At the ML-r2SCAN meta-GGA level, SrGa2Mn2O8 (No. 15) (at a temperature of 300 K) shows an isotopically pure lattice thermal conductivity of 5 W/(m K).
At the ML-r2SCAN meta-GGA level, Cs9In3Ga24CoGe (No. 1) shows a mean lattice thermal conductivity with one isotope of each element at 300 K by the Boltzmann equation in r2SCAN of 0.7 W/(m K).
At the ML-r²SCAN+rVV10 level, BaSr2Al2P4 (No. 12) (at a temperature of 300 K) shows an isotopically pure lattice thermal conductivity of 3 W/(m K).
At the ML-r2SCAN meta-GGA level, InTe5 (No. 2) (temperature: 300) shows a mean lattice thermal conductivity with one isotope of each element at 300 K by the Boltzmann equation in r2SCAN of 0.7 W/(m K).
According to ML-r2SCAN meta-GGA, YGaS3 (No. 63) (at a temperature of 300 K) has an isotopically pure lattice thermal conductivity of 3.1 W/(m K).
According to ML-r2SCAN meta-GGA, HgBr2 (No. 122) (temperature: 300) has a mean lattice thermal conductivity with one isotope of each element at 300 K by the Boltzmann equation in r2SCAN of 0.24 W/(m K).
According to ML-r²SCAN+rVV10, Ba3YAl4Sb7 (No. 160) (at a temperature of 300 K) has an isotopically pure lattice thermal conductivity of 2.2 W/(m K).
According to ML-r²SCAN+rVV10, Ag3VTe2S2 (Cmm2) (at 300 K) has an isotopically pure lattice thermal conductivity of 1.4 W/(m K).
At the ML-r2SCAN meta-GGA level, CaSiV2O8 (No. 1) (at a temperature of 300 K) shows an isotopically pure lattice thermal conductivity of 2.7 W/(m K).
According to ML-r2SCAN meta-GGA, ordered In0.5Ga0.5Sb (No. 115) has a mean lattice thermal conductivity with one isotope of each element at 300 K by the Boltzmann equation in r2SCAN of 14 W/(m K).
According to ML-r2SCAN meta-GGA, TmSi4P6Rh3 (P1) (at 300 K) has an isotopically pure lattice thermal conductivity of 7 W/(m K).
At the ML-r2SCAN meta-GGA level, Cs3Nd(PO4)2 (No. 164) (at a temperature of 300 K) shows an isotopically pure lattice thermal conductivity of 0.9 W/(m K).
At the ML-r²SCAN+rVV10 level, Lu(OH)2Cl (No. 11) (at a temperature of 300 K) shows an isotopically pure lattice thermal conductivity of 6 W/(m K).
According to ML-r2SCAN meta-GGA, SrThV2O8 (P2) has a mean lattice thermal conductivity with one isotope of each element at 300 K by the Boltzmann equation in r2SCAN of 2.1 W/(m K).
According to ML-r²SCAN+rVV10, CdZnS2 (P-4m2) has a mean lattice thermal conductivity with one isotope of each element at 300 K by the Boltzmann equation in r2SCAN of 14 W/(m K).
According to ML-r²SCAN+U, Mn6Cd3Cu8O21 (P21/c) (at 300 K) has an isotopically pure lattice thermal conductivity of 4 W/(m K).
According to ML-r²SCAN+rVV10, CuAlP2S6 (Cc) has a mean lattice thermal conductivity with one isotope of each element at 300 K by the Boltzmann equation in r2SCAN of 4 W/(m K).
According to ML-r²SCAN+rVV10, TmBiTe3 (No. 160) (at a temperature of 300 K) has an isotopically pure lattice thermal conductivity of 2.3 W/(m K).
According to ML-r²SCAN+rVV10, CeMg2SbTe3Se2 (No. 2) has a mean lattice thermal conductivity with one isotope of each element at 300 K by the Boltzmann equation in r2SCAN of 0.9 W/(m K).
According to ML-r2SCAN meta-GGA, LiZnFeSiP2S2 (No. 81) has a mean lattice thermal conductivity with one isotope of each element at 300 K by the Boltzmann equation in r2SCAN of 15 W/(m K).
At the ML-r²SCAN+rVV10 level, Na2Se3 (No. 36) (at a temperature of 300 K) shows an isotopically pure lattice thermal conductivity of 0.9 W/(m K).
At the ML-r2SCAN meta-GGA level, Ni2V2O7 (P21/c) (at 300 K) shows an isotopically pure lattice thermal conductivity of 8 W/(m K).
At the ML-r²SCAN+rVV10 level, La4Mg6Bi2Te15 (P1) (temperature: 300) shows a mean lattice thermal conductivity with one isotope of each element at 300 K by the Boltzmann equation in r2SCAN of 0.7 W/(m K).
According to ML-r2SCAN meta-GGA, Sc6SeO12 (No. 148) has a mean lattice thermal conductivity with one isotope of each element at 300 K by the Boltzmann equation in r2SCAN of 7 W/(m K).